Approximate values from a learned model for known or invented materials (not simulated directly).

| Compound | Space group | Method | Predicted SOC-corrected band gap [eV] |
|---|---|---|---|
| Ba2BiRhSe5 | Cmc21 | ML-HSE06 | 0.79 |
| NaTl3Al2O8 | P-3m1 | ML-HSE06 | 2.24 |